Values estimated by a neural network for real and hypothetical materials (not simulated directly).

We ran an ML model of the study of adsorption in HSE06+D4 (starting from r2SCAN's structures) on PdFe₂₃Ga₈Hf₆(010) (space group C222, No. 21) and found that its energy of adsorption of oxygen from D4-corrected HSE06 is -1.66 eV.
When RuFe₃Sc₂(101̄1) (space group P6₃/mmc, No. 194) is calculated with ML-RPBE, the RPBE adsorption energy of H is -0.72 eV.
We ran ML-r2SCAN on the (20-1) surface of Cu3SiRh3S8 (space group C2/m) and found that its H₂O adsorption energy using the regularized-restored SCAN (r²SCAN) functional is -0.89 eV.
When ScY₄GeS₄(121) (space group I4/m, No. 87) is calculated with ML-r2SCAN, the DFT-r2SCAN adsorption energy of atomic oxygen is -1.30 eV.
We ran ML-r2SCAN on the (10-3) surface of La4RuSb (space group P21/m) and found that its DFT-r2SCAN adsorption energy of atomic oxygen is -3.37 eV.
We ran ML-RPBE on Tl₂Tb₂I(0001) (space group P6₃/mmc, No. 194) and found that its RPBE adsorption energy of N is -1.27 eV.
When the (310) surface of Fe4Al3Si (space group I4/mcm) is calculated with an ML model of the study of adsorption in HSE06 (starting from r2SCAN's structures), the hydrogen adsorption energy calculated with the HSE06 hybrid functional is -0.65 eV.
We ran an ML model of the study of adsorption in HSE06+D4 (starting from r2SCAN's structures) on Hf₇Sr₂O₁₆(213̄1) (space group R3̄, No. 148) and found that its energy of adsorption of fluorine from D4-corrected HSE06 is 1.06 eV.
We ran ML-RPBE on P₂Ir₄Pt₅(112̄1) (space group P321, No. 150) and found that its RPBE adsorption energy of H is -0.53 eV.
We ran ML-r2SCAN on the (011) surface of Ni3(PO4)2 (space group P21/c) and found that its H₂O adsorption energy using the regularized-restored SCAN (r²SCAN) functional is -1.26 eV.
We ran ML-r2SCAN on the (10-10) surface of Ga5Au4 (space group P63/mcm) and found that its DFT-r2SCAN adsorption energy of atomic hydrogen is 0.04 eV.
We ran ML-RPBE on Mg₅Hf₁₀Se₄N₆(011̄5) (space group R3̄m, No. 166) and found that its RPBE adsorption energy of N is -2.29 eV.